Machine-learning estimates, not calculations

crystal & functional & remark & result \\
\hline
R-3c Ti2O3(01-12)/C2/m As2Te3(001) junction & ML-predicted r2SCAN+rVV10 & this method failed a lab check: work of separation & work per unit area to separate the interface into two free surfaces 0.77 J/m² \\
Pnna BiNbO4(100)/P6_3mc ZnO(11-20) junction & ML-predicted r2SCAN+rVV10 & - & work per unit area to separate the interface into two free surfaces 1.45 J/m² \\
I-42m NiSi3P4(100)/Pna2_1 CdP2(100) junction & ML-predicted r2SCAN+rVV10 & - & work per unit area to separate the interface into two free surfaces 0.8 J/m² \\
Cmc2_1 Si2N2O(110)/Fdd2 PtF4(010) junction & ML-predicted r2SCAN+rVV10 & - & work per unit area to separate the interface into two free surfaces 2.75 J/m² \\
BeO(11−20)–Cr(110) interface & ML-predicted r2SCAN+rVV10 & this method failed a lab check: a work of adhesion's change between two substrates & reversible work per unit area to separate the interface into two free surfaces 1.2 J/m² \\
I4/mmm Ba2HfS4(001)/Fm-3m CaF2(110) junction & ML-predicted r2SCAN+rVV10 & - & work per unit area to separate the interface into two free surfaces 0.47 J/m² \\
C2/m Ni3Sn4(100)/Pbcm TlF(100) junction & ML-predicted r2SCAN+rVV10 & this method failed a lab check: work of separation & work per unit area to separate the interface into two free surfaces 0.8 J/m² \\
I41md NbP(103) on P63/mmc Mg(0001) & ML-predicted r2SCAN+rVV10 & - & work per unit area to separate the interface into two free surfaces 1.85 J/m² \\
Pm-3m SrHg(100)/Pnma LaRhO3(001) junction & ML-predicted r2SCAN+rVV10 & this method failed a lab check: work of separation & work per unit area to separate the interface into two free surfaces 2.96 J/m² \\
P6_3/mmc VP(10-10)/Pm-3m TmMg(110) junction & ML-predicted r2SCAN+rVV10 & - & work per unit area to separate the interface into two free surfaces 2.76 J/m² \\
Cmcm BaPd(010) on P-3m1 SrMg2Bi2(10-11) & ML-predicted r2SCAN+rVV10 & this method failed a lab check: work of separation & work per unit area to separate the interface into two free surfaces 0.8 J/m² \\
I4/mmm WSi2(001) on P63/mmc RhTe(10-10) & ML-predicted r2SCAN+rVV10 & - & work per unit area to separate the interface into two free surfaces 1.81 J/m² \\
P4_2/mnm MoO2(001)/Pnma PtGe(001) junction & ML-predicted r2SCAN+rVV10 & - & work per unit area to separate the interface into two free surfaces 1.45 J/m² \\
C2/m CoGe(110)/R-3m LiPb(11-20) junction & ML-predicted r2SCAN+rVV10 & - & work per unit area to separate the interface into two free surfaces 1.74 J/m² \\
F-43m TiNiSn(110)/Pm-3m SrMnO3(110) junction & ML-predicted r2SCAN+rVV10 & - & work per unit area to separate the interface into two free surfaces 2.83 J/m² \\
P4/mmm MnPt(101)/Amm2 BaTiO3(100) junction & ML-predicted r2SCAN+rVV10 & this method failed a lab check: work of separation & work per unit area to separate the interface into two free surfaces 1.61 J/m² \\
Al(001) on In2O3(0001) (corundum structure) & ML-predicted r2SCAN+rVV10 & this method failed a lab check: a work of adhesion's change between two substrates & reversible work per unit area to separate the interface into two free surfaces 2.4 J/m² \\
I-43d Cu15Si4(100)/Fm-3m ThSe(100) junction & ML-predicted r2SCAN+rVV10 & - & work per unit area to separate the interface into two free surfaces 2.06 J/m² \\
P6_3/mmc V2AlC(10-10)/Fm-3m NdSe(100) junction & ML-predicted r2SCAN+rVV10 & - & work per unit area to separate the interface into two free surfaces 1.35 J/m² \\
P-6m2 MoP(0001)/Pm-3m LaSn3(111) junction & ML-predicted r2SCAN+rVV10 & - & work per unit area to separate the interface into two free surfaces 3.29 J/m² \\
Fd-3m LiGa(111)/Pm-3n Nb3Au(100) junction & ML-predicted r2SCAN+rVV10 & - & work per unit area to separate the interface into two free surfaces 2.32 J/m² \\
Pm-3n Mo3Ge(110)/Pm-3n V3Sn(110) junction & ML-predicted r2SCAN+rVV10 & - & work per unit area to separate the interface into two free surfaces 6.83 J/m² \\
Fm-3m BaSe(100)/Pbcn AlTaO4(010) junction & ML-predicted r2SCAN+rVV10 & - & work per unit area to separate the interface into two free surfaces 1.36 J/m² \\
Fm-3m Rb2Te(110)/Pnma SrSnO3(001) junction & ML-predicted r2SCAN+rVV10 & - & work per unit area to separate the interface into two free surfaces 0.82 J/m² \\